Estimates, from a fitted model

Per our discussion, PtInMn has an ML-estimated melting point of 1454 K.